Predictions of a model fitted to DFT.

crystal; symmetry; system; functional; remark; result
BaCoO2; No. 63; (010) slab; ML-RPBE; -; RPBE ΔE_ads(*O) 0.90 eV
MgTe; I41md; (110) surface; ML-r²SCAN; -; ionization energy 6.01 eV
Ca2N/SiGe(110) interface; -; -; ML-r2SCAN with HSE06 band edges; this method failed a lab check; E_c − E_F at the interface 0.75 eV
Ba2AuZn7; P-4m2; -; ML-r²SCAN; -; ΔH_f -0.28 eV/atom
Ra3La3Fe2Co4O15; P21/c; -; ML-r²SCAN; -; K_0 128 GPa
LiAu2SnGe2; No. 194; -; ML-GGA-PBEsol; -; shear modulus G 22.3 GPa
AlAs0.9375P0.0625/GaAs0.125P0.875 on AlP0.875Sb0.125(001); -; -; ML-HSE06+SOC; this method failed a lab check; valence band offset ΔE_v (positive if lower in the second layer) -0.19 eV
Rh(111) bonded to MgTiO3(10−14) (ilmenite structure); -; -; ML-r2SCAN+rVV10 with HSE06 band edges; -; E_c − E_F at the interface 1.54 eV
amorphous Te0.9Ti0.1O2 on 4H-SiC; -; -; ML-r2SCAN with hybrid band edges; "a learned potential made the glass; this method failed a lab check"; CBO (insulator relative to the semiconductor) 0.19 eV
a-Hf0.64Ti0.27Sc0.09O1.96; -; -; ML-r2SCAN with HSE06's shift; "a learned potential made the glass; this method failed a lab check"; estimated optical gap E_opt from Tauc extrapolation 4.33 eV
non-crystalline 83.7SiO2·12.2Al2O3·4.1Li2O; -; -; ML-r2SCAN with HSE06's shift; "a learned potential made the glass; this method failed a lab check"; estimated optical gap E_opt from Tauc extrapolation 6.92 eV
Mg2GaCuGe3Te7; No. 146; -; ML-r2SCAN and r2SCAN+rVV10; -; high-frequency dielectric constant 11.8
a-In0.44Ge0.28Sn0.17Zr0.11O1.78; -; -; ML-r2SCAN+rVV10; a learned potential made the glass; Young modulus 104 GPa
Ga3SeBr7; No. 156; vacant Ga site (VGa); ML-HSE06; further charges may be stable; transition level ε(0/−) measured from the VBM 1.36 eV
Mg3ZrPt2; No. 26; -; ML-r²SCAN; -; estimated band gap E_g 0.00 eV
HoAl7Fe7Co4; No. 139; (112) slab; ML-r²SCAN; -; surface energy γ 2.10 J/m²